Properties predicted by machine learning for possibly hypothetical materials.

We ran ML-HSE06 hybrid DFT on a-Ca–Si–Mg–O (18.5 at.% Ca, 17.7 at.% Si, 4.9 at.% Mg and 58.8 at.% O) (remark: a learned potential made the glass) and found that its predicted electronic band gap taking tail states into account is 5.38 eV.